Estimates for ideal, clean interfaces

| compound | functional | work of separation [J/m²] |
|---|---|---|
| monoclinic strontium pyroborate (101)/trigonal barium antimonate (10-11) stack | ML-predicted r2SCAN+rVV10 | 0.9 |